To the reader: each result here is what a machine-learned model estimates the named functional would give, not a calculation or measurement. Some random noise has been added.

Question: For an adsorbed F atom and one N atom in place of a host S atom in adjacent positions in the WS2 monolayer lattice, what is the neutral binding energy (referenced to the two isolated neutral defects, positive if pairing is favoured) in ML-predicted HSE06? Answer: about 1.78 eV.
Density functional theory with ML-predicted HSE06 puts the pairing energy (> 0 is attractive) for neutral defects for a nearest-neighbor Bi_Si–Bi_Si pair in alpha-quartz silicon dioxide at 2.2 eV.
Property: E_bind (positive = bound) for neutral defects; system: the Hf_i–Te_As complex in B3 AlAs; ML-predicted HSE06 value: 0.1 eV.
Here the binding energy (positive if they attract) (between neutral defects) for a nearest-neighbor Fᵢ–Te(O) pair in bromellite (BeO) is given by ML-predicted HSE06 as 2.2 eV.
Property: binding energy Eb for neutral defects (positive = bound); system: Ba on Ga's site next to interstitial Co in β-Ga2O3 (C2/m); ML-predicted HSE06 value: 4.52 eV.
If you need the complex binding energy for neutral defects (energy released on pairing) for interstitial Co next to interstitial Fe in ceria (CeO2) (Fm-3m), ML-predicted HSE06 gives about 0.86 eV.
